Throughout this document, values are a machine-learned model's estimates of what the named functional would produce, not calculations or measurements. Some random noise has been added.

Q: What is the surrogate hybrid DFT (HSE06) pairing energy for neutral defects (positive means attraction) for Bi on Al's site next to interstitial Ti in wurtzite AlN? A: 1.2 eV.
Checked the surrogate hybrid DFT (HSE06) binding energy Eb for neutral defects (positive means attraction) for a nearest-neighbor Mn_Si–F_i pair in sinoite (Si2N2O) and got 2.24 eV.
Method: surrogate hybrid DFT (HSE06); property: pair binding energy (positive = bound) for neutral pair from neutral constituents; structure: a defect pair of an iron dopant on an aluminum site and interstitial nickel in theta-Al₂O₃; value: about 1.75 eV.
Density functional theory with surrogate hybrid DFT (HSE06) puts the E_bind for neutral pair from neutral constituents (positive if bound) for a chromium–scandium defect pair (Cr_i–Sc_i) in zinc-blende ZnTe at about 0.07 eV.
The E$_{b}$ (neutral pair from neutral constituents, isolated defects minus complex) obtained with surrogate hybrid DFT (HSE06) for a lithium dopant on a boron site complexed with a vanadium interstitial in h-boron nitride (P6$_{3}$/mmc) is 6.9 eV.
System: the complex formed by a Ta dopant on a Ga site and a Ta interstitial defect (Ta_Ga–Ta_i) in IGZO (P2/m, #10, an ordered alloy); functional: surrogate hybrid DFT (HSE06); binding energy (positive if they attract) (between neutral defects): -1.0 eV.
Within the surrogate hybrid DFT (HSE06) approximation, the pair binding energy (positive means attraction) for neutral pair from neutral constituents for the complex formed by a zirconium substitutional on lanthanum and a vacancy on the oxygen sublattice in A-lanthana takes the value about 0.6 eV.
Method: surrogate hybrid DFT (HSE06); property: E$_{bind}$ for neutral defects (positive means attraction); structure: Mo on Ge's site next to interstitial Zr in rutile GeO2 (P42/mnm); value: 1.9 eV.
Our surrogate hybrid DFT (HSE06) estimate of the complex binding energy for neutral defects (> 0 is attractive) for a Sr monovacancy adjacent to N at the O position in tetragonal SrTiO3 (I4/mcm, #140) is about -0.3 eV.
With surrogate hybrid DFT (HSE06), the association energy (positive if bound) for neutral defects for a bismuth-on-cadmium substitution neighboring a hydrogen-on-tellurium substitution in cubic cadmium(II) telluride is 1.4 eV.
The table lists the surrogate hybrid DFT (HSE06) binding energy (positive if they attract) (between neutral defects) for a vacancy–Si defect pair (v_O–Si_Ge) in rutile germanium(IV) oxide as -0.16 eV.
Surrogate hybrid DFT (HSE06) | a Zr_Si-Mo_Si pair in hafnon (HfSiO₄) | association energy for neutral defects (energy cost of separating the pair) | 0.55 eV
The surrogate hybrid DFT (HSE06) value of the association energy (energy released on pairing) for neutral defects for the chlorine-gold pair (Cl_O–Auᵢ) in tetragonal germanium oxide is 1.4 eV.
According to surrogate hybrid DFT (HSE06), the binding energy (positive = bound) for neutral defects for the H-Br pair (H_i–Br_O) in tetragonal SrTiO3 (No. 140) equals 0.0 eV.
For the association energy for neutral defects (positive if bound) of the hafnium interstitial complexed with a magnesium atom occupying a strontium lattice site in tetragonal SrTiO3, surrogate hybrid DFT (HSE06) yields about 2.9 eV.
